Ba0.5Ca0.5TiO3/AgNbO3, strained to SrHf0.25Ti0.75O3 (001) by an ML model of a dielectric-dependent hybrid + spin-orbit coupling (remark: this method failed a lab check) => ΔE_v (Ba0.5Ca0.5TiO3 relative to AgNbO3) -0.6 eV